These calculated values have been blurred a little, so none is exact

α-quartz SiO2 [P3221], N on O's site next to P on Si's site | approximate HSE06 (remark: the host may rearrange around N_O–P_Si(-2)) | pair binding energy at total charge -2 0.58 eV
polar orthorhombic HfO2, single O vacancy as a nearest neighbour of a vacancy on the O sublattice | approximate HSE06 | binding energy (positive if they attract) (Fermi level at the host's own trapped hole's level) -0.07 eV